# Surrogate-model predictions for materials that may not exist

| Crystal | Space group | Method | Interband ε2 (2 eV) |
|---|---|---|---|
| Zn$_3$Ga$_2$CuNi$_2$AgRh$_3$ | P4/nmm, no. 129 | ML-r2SCAN meta-GGA | 18 |
| NaIr$_2$Zn$_2$B | P4/mmm, no. 123 | ML-r2SCAN meta-GGA | 10 |
| Ta$_2$Au | Fmmm, no. 69 | ML-r2SCAN meta-GGA | 22 |
| Sc15MnPd18Pt5 | R3m | ML-r2SCAN meta-GGA | 14 |
| LaY$_2$Si$_4$ | Immm, no. 71 | ML-r2SCAN meta-GGA | 16 |
| Fe$_3$Zn$_2$Si | Cmmm, no. 65 | ML-r2SCAN meta-GGA | 18 |
| Pt3Sc | I4/mmm | ML-r2SCAN meta-GGA | 28 |
| KAuIn3 | P21/m | ML-r²SCAN+rVV10 | 20 |
| ReFe$_4$Ir | F$\bar{4}$3m, no. 216 | ML-r2SCAN meta-GGA | 32 |
| Y6TlAs2S3 | P1 | ML-r²SCAN+rVV10 | 7 |
| La$_2$CuAu$_2$ | C2/m, no. 12 | ML-r2SCAN meta-GGA | 10 |
| VSn$_2$Ga | P4/mmm, no. 123 | ML-r2SCAN meta-GGA | 29 |
| Nb$_3$Co$_6$Si$_2$ | Im$\bar{3}$m, no. 229 | ML-r2SCAN meta-GGA | 31 |
| ZrTiC | P3m1 | ML-r2SCAN meta-GGA | 12 |
| Rh$_5$CuGa$_4$ | P4/mmm, no. 123 | ML-r2SCAN meta-GGA | 18 |
| V$_3$NiPt$_2$ | P$\bar{3}$m1, no. 164 | ML-r2SCAN meta-GGA | 33 |
| BaAu$_6$Ge$_3$ | R3, no. 146 | ML-r2SCAN meta-GGA | 22 |
| EuInSn$_4$ | F$\bar{4}$3m, no. 216 | ML-r²SCAN+rVV10 | 25 |
| TiC5Cu2 | Pbam | ML-r2SCAN meta-GGA | 9 |
| LaCaBi10 | Pmmm | ML-r2SCAN meta-GGA | 25 |
| Zr$_4$NbS$_4$ | I4/m, no. 87 | ML-r2SCAN meta-GGA | 19 |
| LaPd4Sc4 | I4/m | ML-r²SCAN+rVV10 | 12 |
| YRhIn4 | Pmma | ML-r2SCAN meta-GGA | 30 |
| Pr2ZnRhAu4 | R-3m | ML-r2SCAN meta-GGA | 19 |